ML estimates for materials that may not exist:

| Crystal | Space group | Case | Method | Workfunction [eV] |
|---|---|---|---|---|
| orthorhombic Y$_3$Zr$_2$Sn$_2$Si(110) | #63 | - | ML-r²SCAN | 3.42 |
| hexagonal Hf$_4$GaC$_3$(10$\bar{1}$1) | #194 | - | ML-r²SCAN | 3.66 |
| orthorhombic TaTi$_4$N$_3$(021) | #63 | - | ML-r²SCAN | 3.74 |
| W2TiAsB3 | C2/m | (100) surface | ML-r²SCAN | 4.93 |
| Sr4PdCd3 | P4/mmm | (001) surface | ML-r²SCAN | 3.23 |
| orthorhombic Mn$_2$Ge(131) | #70 | - | ML-r²SCAN | 4.31 |
| CuAg8 | Immm | (110) surface | ML-r²SCAN | 4.21 |
| trigonal Hf$_4$Mn$_2$Al$_8$ZnC$_{11}$(0001) | #156 | - | ML-r²SCAN | 3.93 |
| monoclinic Sr$_2$IrGe$_2$(100) | #12 | - | ML-r²SCAN | 2.47 |
| trigonal Ag$_7$BiGe$_3$O$_{12}$(0001) | #149 | - | ML-PBEsol | 5.29 |
| Sr4In2Ga2Ge5 | P4/mbm | (211) surface | ML-PBEsol | 3.47 |
| Y5MgFe2Ru2 | P-31m | (0001) surface | ML-r²SCAN | 3.19 |